Estimated by a model fitted to DFT

crystal & method & remark & ideal work of separation [J m⁻²] \\
\hline
Fm-3m PtIn2(111) on Pm-3m Fe4N(100) & ML-estimated r²SCAN+rVV10 & - & 2.7 \\
Ta2Se3(10-1) (P2_1/m) on a Cu3Al(100) (Pmmn) substrate & ML-estimated r²SCAN+rVV10 & - & 0.9 \\
Ta3B2(111) (P4/mbm) on a HoRh(100) (Pm-3m) substrate & ML-estimated r²SCAN+rVV10 & - & 4.9 \\
Ibam SiS2(010) on F-43m ZnSe(110) & ML-estimated r²SCAN+rVV10 & - & 0.2 \\
Cu(001) on a BaWO4(001) substrate & ML-estimated r²SCAN+rVV10 & this method failed a lab check: a work of adhesion's change between two substrates & 0.7 \\
Ta4AlC3(0001) (P6_3/mmc) on a GaAs(111)B (F-43m) substrate & ML-estimated r²SCAN+rVV10 & this method failed a lab check: work of separation & 3.4 \\
Au(111) on VC(110) (rock salt structure) & ML-estimated r²SCAN+rVV10 & this method has passed no lab check, and failed one on pairs that react & 2.7 \\
NiB(010) (Cmcm) on an Ag(111) (Fm-3m) substrate & ML-estimated r²SCAN+rVV10 & - & 2.2 \\
SmRh(110) (Pm-3m) on a Nd2O3(0001) (P-3m1) substrate & ML-estimated r²SCAN+rVV10 & this method failed a lab check: work of separation & 1.6 \\
Al(111) (Fm-3m) on a RbLuSe2(0001) (R-3m) substrate & ML-estimated r²SCAN+rVV10 & this method failed a lab check: work of separation & 0.3 \\
Fm-3m ThGe(100) on I-42m Cu2WS4(001) & ML-estimated r²SCAN+rVV10 & this method failed a lab check: work of separation & 0.6 \\
IrGe4(10-11) (P3_121) on a TaB(010) (Cmcm) substrate & ML-estimated r²SCAN+rVV10 & - & 4 \\